Properties predicted by machine learning for known or invented materials:

Within ML-r2SCAN+rVV10 shifted to the HSE06 gap, LaMg2Tl3Cl10 (space group I4/mmm) is found to have a direct absorption onset at α = 10 μm⁻¹ of 5.62 eV.

Within ML-r2SCAN+rVV10 shifted to the HSE06 gap, triclinic C₁₆H₁₄Cl₂Mo₂Br₆O₅ (space group P1̄, #2) is found to have a direct absorption onset at α = 10 μm⁻¹ of 2.95 eV.

C2H7CeO8F (space group P-1) was studied in ML-r2SCAN+rVV10 shifted to the HSE06 gap, where its direct absorption onset at α = 10 μm⁻¹ equals 3.75 eV.

La6Ta4Ti3O25 (space group Pna21) was studied in ML-r2SCAN shifted to the HSE06 gap, where its direct absorption onset at α = 10 μm⁻¹ equals 5.05 eV.